Estimates from a network trained on simulations for materials that may not exist.

Compound & Theory & Remark & Young's modulus [GPa] \\
\hline
amorphous aluminum tellurium oxide (Al$_{0.77}$Te$_{0.23}$O$_{1.615}$) & ML-r2SCAN+rVV10 & a learned potential made the glass & 117 \\
a-PSiAlON (20.5 at.% P, 10.7 at.% Si, 1.3 at.% Al, 53.3 at.% O and 14.2 at.% N) & ML-r2SCAN+rVV10 & a learned potential made the glass & 79 \\
a-HfLaON (25.3 at.% Hf, 14.9 at.% La, 33.5 at.% O and 26.3 at.% N) & ML-r2SCAN+rVV10 & a learned potential made the glass & 114 \\
a-Te-As-In (35 at.% As and 13 at.% In, balance Te) & ML-r2SCAN+rVV10 & a learned potential made the glass & 22.0 \\
Ni-Al-B-Zr metallic glass (23 at.% Al, 22 at.% B and 20 at.% Zr, balance Ni) & ML-r²SCAN & a learned potential made the glass; the modulus is about 15% above a fully relaxed glass's & 146 \\
a-LaHfSiON (23.6 at.% La, 10.5 at.% Hf, 8 at.% Si, 29 at.% O and 29 at.% N) & ML-r2SCAN+rVV10 & a learned potential made the glass & 96 \\
amorphous In40Sn37Ga23 oxide & ML-r2SCAN+rVV10 & a learned potential made the glass & 119 \\
amorphous bismuth titanium oxide (Ti/(Bi+Ti) = 0.36) & ML-r2SCAN+rVV10 & a learned potential made the glass & 64 \\
amorphous W60Hf40 oxide & ML-r2SCAN+rVV10 & a learned potential made the glass & 54 \\
amorphous Zn74Cu18Ge8 oxide & ML-r2SCAN+rVV10 & a learned potential made the glass & 85 \\
amorphous titanium bismuth oxide (Ti$_{0.86}$Bi$_{0.14}$O$_{1.93}$) & ML-r2SCAN+rVV10 & a learned potential made the glass & 111 \\
a-Se-S-In (11 at.% S and 8 at.% In, balance Se) & ML-r2SCAN+rVV10 & a learned potential made the glass & 14.2 \\
amorphous Si41Al37Hf22 oxynitride with 50% N & ML-r2SCAN+rVV10 & a learned potential made the glass & 170 \\
a-Se-Sb-In-Te (25 at.% Sb, 21 at.% In and 16 at.% Te, balance Se) & ML-r2SCAN+rVV10 & a learned potential made the glass & 26.3 \\
a-BTaPON (20.2 at.% B, 9.4 at.% Ta, 5.2 at.% P, 61.9 at.% O and 3.3 at.% N) & ML-r2SCAN+rVV10 & a learned potential made the glass & 57 \\
amorphous Co51P49 oxide & ML-r2SCAN+rVV10 & a learned potential made the glass & 63 \\